Rough figures, taken from calculations and perturbed at random

rock-salt MgO, Na substituting for Mg beside a Li_Mg substitution / approximate HSE06 / binding energy of the 0 complex: 0.46 eV
cubic InP (F-43m), Si on In's site next to Si on In's site / approximate HSE06 / binding energy (positive if they attract) (Si_In(+1) + Si_In(+1) → Si_In–Si_In(+2)): -0.4 eV
wurtzite GaN, single F interstitial with substitutional O on the N site as its nearest neighbour / approximate HSE06 (remark: F_i can rearrange into a lower defect) / binding energy (positive if they attract) (between neutral defects): 3.11 eV
zinc-blende ZnS, Na atom occupying a Zn site paired with interstitial H / approximate HSE06 / defect-pair binding energy for Na_Zn(-1) + H_i(+1) → Na_Zn–H_i(0): 1.14 eV
cubic BAs, V_As-V_B pair / approximate HSE06 (remark: v_As–v_B can rearrange into a lower defect; v_As(0) can rearrange into a lower defect) / neutral complex dissociation energy: 2.2 eV
2H-WS2, Cl substituting for S immediately neighbouring substitutional Cl on the S site / approximate HSE06 / binding energy for all-neutral constituents: 0.55 eV
monoclinic ZrO2, Mg on the Zr sublattice directly beside the Al_Zr substitutional defect / approximate HSE06 (remark: the host may rearrange around Al_Zr–Mg_Zr(0)) / binding energy of the 0 complex: 1.18 eV
bixbyite In2O3 (Ia-3), complex of Ti on the In sublattice and an extra O atom between lattice sites at nearest-neighbour separation / approximate HSE06 / energy lowering upon pairing, Ti_In(+1) + O_i(+1) → Ti_In–O_i(+2): 0.17 eV
cubic Y2O3 (Ia-3), Ge_Y-Zr_Y pair / approximate HSE06 / binding energy of the pair in charge state 0: 1.19 eV
β-Ga2O3, chlorine substituting for oxygen beside calcium in place of one gallium atom / approximate HSE06 / equilibrium binding energy at the host's own trapped hole's level: 0.08 eV
4H-SiC, first-neighbour pair formed by one Ga atom in place of a host Si atom and the Cl-on-C substitution / approximate HSE06 / association energy for Cl_C(0) + Ga_Si(-1) → Cl_C–Ga_Si(-1): 0.86 eV
diamond cubic Si (Fd-3m), Ga on Si's site next to Pt on Si's site / approximate HSE06 / neutral-state association energy: 0.83 eV